ML-r²SCAN+rVV10 predicts that Cu2CdSnTe4 (space group I-4, No. 82) (temperature: 300) has an isotopically pure average lattice thermal conductivity at 300 K (r2SCAN, BTE) of 5.3 W/(m·K).
ML-DFT (r2SCAN) gives Ba2Na2Li5AgGe2S10 (space group P1, No. 1) (temperature: 300) an isotopically pure average lattice thermal conductivity at 300 K (r2SCAN, BTE) of 0.67 W/(m·K).
ML-r²SCAN+rVV10 gives Tl2Ba2GeSe5 (space group I4/m, No. 87) (T/K = 300) a lattice thermal conductivity without isotope scattering of 0.39 W/(m·K).
ML-r²SCAN+rVV10 gives Sb2P3N7 (space group C2/c, No. 15) (temperature: 300) an isotopically pure average lattice thermal conductivity at 300 K (r2SCAN, BTE) of 7.3 W/(m·K).
ML-DFT (r2SCAN) gives Hf5Ag4Se8O4 (space group P31m, No. 157) (T/K = 300) a lattice thermal conductivity without isotope scattering of 0.93 W/(m·K).
ML-r²SCAN+U gives MnCO3 (space group Pnma, No. 62) (T/K = 300) a lattice thermal conductivity without isotope scattering of 3.7 W/(m·K).
ML-DFT (r2SCAN) predicts that Sm2Pd2O7 (space group Fd-3m, No. 227) (temperature: 300) has an isotopically pure average lattice thermal conductivity at 300 K (r2SCAN, BTE) of 11.9 W/(m·K).
ML-DFT (r2SCAN) gives SrCaF4 (space group P4/mmm, No. 123) (T/K = 300) a lattice thermal conductivity without isotope scattering of 6.2 W/(m·K).
ML-r²SCAN+rVV10 predicts that Cd4TeS3 (space group Pmn21, No. 31) (T/K = 300) has a lattice thermal conductivity without isotope scattering of 4.1 W/(m·K).
ML-r²SCAN+rVV10 predicts that Sr2SbN3 (space group Cmc21, No. 36) has an isotopically pure average lattice thermal conductivity at 300 K (r2SCAN, BTE) of 5.4 W/(m·K).
ML-r²SCAN+rVV10 gives Fr4SrCdPo4 (space group I222, No. 23) (T/K = 300) a lattice thermal conductivity without isotope scattering of 0.293 W/(m·K).
ML-DFT (r2SCAN) gives Rb3InO3 (space group P213, No. 198) (T/K = 300) a lattice thermal conductivity without isotope scattering of 0.75 W/(m·K).
ML-DFT (r2SCAN) gives MgZrSe2 (space group P63/mmc) (temperature: 300) an isotopically pure average lattice thermal conductivity at 300 K (r2SCAN, BTE) of 11.0 W/(m·K).
ML-DFT (r2SCAN) gives Hg2F3 (space group P21/c, No. 14) (T/K = 300) a lattice thermal conductivity without isotope scattering of 0.77 W/(m·K).
ML-r²SCAN+U gives Nb4V11O21 (space group P1) (at 300 K) a lattice thermal conductivity without isotope scattering of 12.0 W/(m·K).
ML-r²SCAN+rVV10 gives NaLiY2S4 (space group Imma, No. 74) (T/K = 300) a lattice thermal conductivity without isotope scattering of 3.12 W/(m·K).
ML-r²SCAN+rVV10 predicts that BaPtS3 (space group Pnma, No. 62) has an isotopically pure average lattice thermal conductivity at 300 K (r2SCAN, BTE) of 5.2 W/(m·K).
ML-r²SCAN+rVV10 gives CaScAgSe3 (space group P21/m, No. 11) (T/K = 300) a lattice thermal conductivity without isotope scattering of 1.16 W/(m·K).
ML-DFT (r2SCAN) gives ZnGaON (space group Pca21, No. 29) an isotopically pure average lattice thermal conductivity at 300 K (r2SCAN, BTE) of 46 W/(m·K).
ML-r²SCAN+rVV10 predicts that Cu4TaTe4 (space group I-42m, No. 121) (T/K = 300) has a lattice thermal conductivity without isotope scattering of 3.21 W/(m·K).
ML-r²SCAN+U predicts that Sc17NbMo3O36 (space group P1) (at 300 K) has a lattice thermal conductivity without isotope scattering of 4.7 W/(m·K).
ML-DFT (r2SCAN) gives GaIn2N3 (space group P63mc, No. 186) (temperature: 300) an isotopically pure average lattice thermal conductivity at 300 K (r2SCAN, BTE) of 71 W/(m·K).
ML-DFT (r2SCAN) predicts that Bi4CdO9 (space group P2/c, No. 13) has an isotopically pure average lattice thermal conductivity at 300 K (r2SCAN, BTE) of 1.41 W/(m·K).
ML-DFT (r2SCAN) predicts that Mg2SiO4 (space group Fd-3m) has an isotopically pure average lattice thermal conductivity at 300 K (r2SCAN, BTE) of 35 W/(m·K).
ML-r²SCAN+U predicts that CdPt3O6 (space group Cmmm) (at 300 K) has a lattice thermal conductivity without isotope scattering of 44 W/(m·K).
ML-r²SCAN+rVV10 predicts that Bi2S3 (space group P21/c) (temperature: 300) has an isotopically pure average lattice thermal conductivity at 300 K (r2SCAN, BTE) of 1.20 W/(m·K).
ML-DFT (r2SCAN) predicts that Mn2GaAlSi2 (space group P4mm, No. 99) (T/K = 300) has a lattice thermal conductivity without isotope scattering of 14.8 W/(m·K).
ML-DFT (r2SCAN) gives Mg2NiNb2O8 (space group C2/c) (at 300 K) a lattice thermal conductivity without isotope scattering of 5.8 W/(m·K).
ML-DFT (r2SCAN) gives LaCeAg2O2Te2 (space group P4mm, No. 99) (T/K = 300) a lattice thermal conductivity without isotope scattering of 1.21 W/(m·K).
ML-r²SCAN+rVV10 gives Li2BeGeS4 (space group I-4, No. 82) (T/K = 300) a lattice thermal conductivity without isotope scattering of 13.8 W/(m·K).
ML-r²SCAN+U predicts that MgLaFeHfO6 (space group P-3m1, No. 164) (T/K = 300) has a lattice thermal conductivity without isotope scattering of 3.9 W/(m·K).
ML-DFT (r2SCAN) predicts that BaAl9HfO15(BO3) (space group P63/m, No. 176) has an isotopically pure average lattice thermal conductivity at 300 K (r2SCAN, BTE) of 8.0 W/(m·K).